Machine-learning estimates for materials that may not exist (not first-principles results):

When Mg4InGa [Cmmm] is calculated with ML-r2SCAN (remark: probably metallic, and in good metals electrons carry most of the heat), the theoretical minimum κ$_{L}$ is 0.670 W/(m K).
We ran ML-r2SCAN+rVV10 on Bi$_{2}$O$_{5}$Se [Aem2] and found that its isochoric specific heat capacity (298 K) is 0.280 J g⁻¹ K⁻¹.
When ZnAu$_{2}$Pd [I4/mmm] is calculated with ML-r2SCAN, the Re(ε) at 633 nm is -8.3.
We ran ML-r2SCAN on Pd$_{4}$GaSr$_{2}$Ge$_{3}$ [P$\bar{4}$m2] and found that its absorptive part of the interband relative permittivity at 0.75 eV is 51.0.
When Au$_{2}$Pd$_{4}$GaSc$_{4}$La$_{3}$ [P3m1] is calculated with ML-r2SCAN, the reflectivity at 550 nm is 49.3 %.
When AlYS$_{2}$Te [P2$_{1}$/m] is calculated with ML-r2SCAN, the energy separation to the next conduction band is 0.22 eV.
We ran ML-r2SCAN on CsNbO3 [R-3] and found that its K/μ is 2.46.
We ran ML-r2SCAN+rVV10 on Sb2Te2Se [R-3m] (at 300 K) and found that its median phonon mean free path for heat conduction is 19.7 nm.
We ran ML-r2SCAN+rVV10 on Sc$_{2}$Sr$_{3}$Se$_{3}$S$_{3}$ [C2/m] (at T = 300 K) and found that its frequency below which phonons contribute 50% of κ$_{L}$ is 55.4 cm-1.
We ran ML-r2SCAN+SOC on C$_{10}$H$_{15}$HoClOP [P$\bar{1}$] and found that its VB spin-splitting coefficient α is 0.0000 eV Å.
We ran ML-r2SCAN+rVV10 with HSE06 band edges on F-43m GaSb(110) on P-3m1 La2O3(0001) and found that its conduction-band edge of GaSb above that of La$_{2}$O$_{3}$ is -1.81 eV.
When C$_{24}$H$_{20}$CuCs [I$\bar{4}$2m] is calculated with ML-r2SCAN+rVV10 and r2SCAN, the abs(d$_{h}$) is 0.00 pC/N.
We ran ML-r2SCAN+rVV10 on B$_{3}$O$_{2}$SeSCl [P$\bar{1}$] and found that its mean atomic volume is 18.0 Å³/atom.
When MnMg$_{4}$S$_{5}$ [I$\bar{4}$] is calculated with ML-r2SCAN+rVV10 and HSE06, the maximum thickness-shear-mode (TSM) coupling coefficient k² is 4.3 %.
We ran ML-r2SCAN+rVV10 on the orthorhombic Sb$_{2}$Se$_{3}$(100)/cubic BaTe(100) interface and found that its interfacial dipole shift is 0.33 eV.
We ran ML-HSE06 on BaTiPbO5 [C2/c] and found that its estimated smallest direct band-gap energy E$_{g}$,dir is 3.12 eV.
When BaRaAg2P2 [P-3m1] (at 300 K) is calculated with ML-r2SCAN+rVV10, the κ$_{L}$,c is 2.78 W/(m K).
We ran ML-r2SCAN on GaNd$_{3}$C$_{4}$ [C2/m] and found that its stiffness coefficient c$_{12}$ is 49 GPa.
We ran ML-r2SCAN+U on Sr5Gd8Mn4O21 [I4/m] and found that its estimated hydrostatic deformation potential of the lowest direct gap (dE/d ln V) is 3.58 eV.
We ran ML-r2SCAN on Al$_{3}$Mg$_{3}$SbGe$_{2}$O$_{14}$ [P321] and found that its vibrational contribution to the free energy at 50 K is 81.8 meV atom⁻¹.
We ran ML-r2SCAN on Nb5Al4Ru [P4/mmm] and found that its width of the hyperbolic region is 0.000 eV.
When AgBa$_{2}$N [R$\bar{3}$m] is calculated with ML-r2SCAN+rVV10 shifted to the HSE06 gap, the c-axis refractive index at 589 nm is 3.84.
When CrCeBaF$_{7}$ [C2/c] is calculated with ML-r2SCAN+U, the Poisson's ratio (μ) is 0.334.
We ran ML-r2SCAN on Mo$_{2}$Ga$_{3}$ [C2/m] and found that its stiffness coefficient c$_{66}$ is 92.2 GPa.